# Machine-learning estimates for materials that may not exist

MoNdO4Br [P-1] by ML-r2SCAN → electron band mass 1.86 m_e
Th2NaN3 [Immm], (013)-oriented surface by ML-r2SCAN → ionisation energy 2.97 eV
AgPO2 [Pbca], (001)-oriented surface by ML-r2SCAN → ionisation energy 5.74 eV
Re2ScK3O9 [P-3m1] by ML-HSE06 → estimated band gap 0.00 eV
amorphous Sn55Mg36Zr9 oxide by ML-r2SCAN+rVV10 (remark: a learned potential made the glass) → energy of formation -2.29 eV atom⁻¹
C10H11BrClNO3 [P21] by ML-r2SCAN → high-frequency dielectric constant ε_∞ 2.78
Ga3PbO6 [R-3] by ML-HSE06, on the structure from r2SCAN → high-frequency dielectric constant (HSE06) 4.52
a-TiGeNbOx (Ti:Ge:Nb = 73:17:10) by ML-r2SCAN+rVV10 (remark: a learned potential made the glass) → energy of formation -2.97 eV atom⁻¹
WScO4 [P21/c] by ML-r2SCAN → electron band mass 1.29 m_e
Os2Sc2O7 [Fd-3m], (111)-oriented surface by ML-r2SCAN → surface energy γ 1.35 J m-2
HfIn30MnO48 [R-3] by ML-r2SCAN → estimated band gap 0.40 eV
Mn2GeAl [P1], (100)-oriented surface by ML-r2SCAN → surface energy γ 1.22 J m-2
Td-WTe2 contact to ML SnSe2 by ML-r2SCAN+rVV10 with HSE06 band edges (remark: this method failed a lab check) → barrier height Φ_Bn 0.21 eV
Au24Rh8In3Zr16 [I4/mmm] by ML-r2SCAN → estimated band gap 0.00 eV
a-Al-Si-O-N (cation ratio Al:Si = 60:40, N/(N+O) = 0.5) by ML-r2SCAN+rVV10 (remark: a learned potential made the glass) → energy of formation -2.11 eV atom⁻¹
Dy3InCu7Si6Au [Fmm2] by ML-r2SCAN → ω_p 3.50 eV